All results below come from a machine-learned surrogate that estimates what the named method would give; none is a calculation or measurement. Some random noise has been added.

In this work, the binding energy for the nearest-neighbour pair of the Nb interstitial and Cl at an interstitial site in GeO2 (P3121) (remark: all defects neutral) at the estimated HSE06 level is 4.99 eV.
The estimated HSE06 prediction for the defect-defect binding energy of the F interstitial in the first coordination shell of the La-on-Sn substitution in SnO (P4/nmm) (remark: all defects neutral) is 1.51 eV.
Question: For a pair of adjacent defects in rhombohedral LaAlO3 comprising one Zr atom in place of a host Al atom and one Fe atom in place of a host Al atom, what is the pair binding strength (energy by which the neutral pair lies below its separate neutral constituents) in estimated HSE06? Answer: about 0.7 eV.
The estimated HSE06 functional places the association energy (energy released on pairing, with all species neutral) for one Ru atom in place of a host La atom in the first coordination shell of one Cu atom in an interstitial position in La2O3 at about 2.4 eV.
The binding energy for the N-on-O substitution directly beside Ta at an interstitial site in α-Al2O3 (remark: all defects neutral), according to estimated HSE06, is 6.0 eV.
When Bi on the P sublattice adjacent to interstitial W in zinc-blende GaP is treated with estimated HSE06, the neutral-state binding energy is 0.63 eV.
Modelling one Sc atom in place of a host In atom immediately neighbouring Cl at a site normally held by O in In2O3 with estimated HSE06, one finds that the defect binding energy (pair and separate parts all uncharged, positive means bound) is 0.3 eV.
At the estimated HSE06 level, the association energy (energy released on pairing, with all species neutral) for an extra Cl atom between lattice sites with the H_O substitutional defect as its nearest neighbour in Cu2O is 1.2 eV.
Estimated HSE06 predicts the defect binding energy (pair and separate parts all uncharged, positive means bound) for Ti on the Hf sublattice as a nearest neighbour of the Ti_i defect in polar orthorhombic HfO2 to be about 2.35 eV.
This section concerns interstitial Pd and Sb substituting for O on neighbouring sites in bixbyite In2O3 (remark: all defects neutral), whose defect-pair binding energy in estimated HSE06 is 2.5 eV.
In the case of the 1NN complex of interstitial S with one Mo atom in place of a host Ga atom in Ga2O3 (C2/m), the pair stabilization energy (energy saved by combining two neutral defects into a neutral complex) from estimated HSE06 is 1.4 eV.
The neutral binding energy (referenced to the two isolated neutral defects, positive if pairing is favoured) for one Nb atom in an interstitial position and one W atom in an interstitial position side by side in ZnS (F-43m), according to estimated HSE06, is about 3.4 eV.
